Estimates, from a fitted model

Table. ML-estimated thermal conductivity κ [W/(m K)].
MnGeS3: 2.7
CuSbS: 2.6
Rb3NbS3.9Se0.1: 0.9
Eu3TaO7: 1.9
Sc2CO5: 6.5
Zr1.12Ir0.833Co0.147Sb0.9: 6.2
Ca2ZnSn3As4: 1.5
SmBiS3: 0.69